- Al3Cu12Si4 [I-43d]: ML-r²SCAN E_f -0.06 eV atom⁻¹
- AlAs/In0.5Al0.25Ga0.25P, strained to GaAs (001): ML-HSE06 + SOC (remark: this method failed a lab check) valence-band offset (AlAs minus In0.5Al0.25Ga0.25P) 0.07 eV
- Au3Mg/a-ZrO2 interface: ML-r²SCAN (remark: a learned potential made the glass; this method failed a lab check) effective workfunction Φ_eff 4.11 eV
- La2O4Sr [I-42d], Li_i: ML-HSE06 (remark: further charges may be stable) (+/0) donor level above the valence band 4.85 eV
- Na2Ca2Si5O13 [P-1]: ML-r²SCAN hole effective mass 13.6 m_0
- BiO6SbTi [P-31c]: ML-r2SCAN+U and HSE06 electronic contribution to the dielectric constant 5.01
- SSnZn [P4_2nm]: ML-r²SCAN E_f -0.42 eV atom⁻¹
- In5N6Y [C2/m], (131) surface plane, from the bulk band edges: ML-HSE06 ionisation energy 4.78 eV
- film of MgAu(100) on Ir2P(111): ML-r2SCAN+rVV10 (remark: this method failed a lab check) separation work 2.74 J/m^2
- Pt3Pd on amorphous HfO2 with 2 O/nm² between them: ML-r²SCAN (remark: a learned potential made the glass; this method failed a lab check) effective workfunction Φ_eff 5.59 eV
- CoGaNi6 [Fm-3m]: ML-PBEsol bulk modulus B 221 GPa
- 1L α-In2Se3 (tetrahedral In down)/WSi2(110): ML-r2SCAN+rVV10 with HSE06 band edges (remark: this method failed a lab check) ΦBn 0.15 eV
- amorphous Ca65Nb35 oxide: ML-r2SCAN+rVV10 (remark: a learned potential made the glass) density ρ 3.75 g cm⁻³
- B2S2Se [P-4m2], V_S: ML-r2SCAN+rVV10 with HSE06 band edges (remark: further charges may be stable) (+/0) donor level above the valence band 0.77 eV
- 6H-SiC(000-1) covered by W: ML-r2SCAN with HSE06 band edges (remark: this method failed a lab check) ΦBn 1.11 eV
- ordered Mg0.25Zn0.75Se [I-42m], (102) surface plane: ML-r2SCAN+rVV10 ionisation energy 6.13 eV
- Fr2Ni3Se4 [Fmmm]: ML-r2SCAN+rVV10 isotopically pure average lattice thermal conductivity at 300 K (r2SCAN, BTE) 2.19 W m-1 K-1
- Ce2Se5Zr [Pnma]: ML-r²SCAN E_f -2.02 eV atom⁻¹
- C2H8MnN10 [P2_1], (21-2) surface plane: ML-r²SCAN ionisation energy 4.82 eV
- 1L WS2 channel with an a-Sc0.6Si0.4O1.03N0.44 dielectric: ML-r2SCAN with hybrid band edges (remark: a learned potential made the glass; this method failed a lab check) conduction-band offset (Sc0.6Si0.4O1.03N0.44 minus WS2) 1.96 eV
- β-Ga2O3(001) covered by Y2In: ML-r²SCAN specific interface energy γi -5.42 J/m^2
- CaN2Ti [Pmmn], V_Ca⁰, Ca-rich: ML-r²SCAN E_form 5.83 eV
- HILi2O [Pnma], Lu_Li: ML-r2SCAN with HSE06 band edges (remark: further charges may be stable) acceptor ionization energy (0/-) 5.21 eV
- Dy3SeS2Cl3 [Pmmn]: ML-r2SCAN+rVV10 hole effective mass 0.73 m_0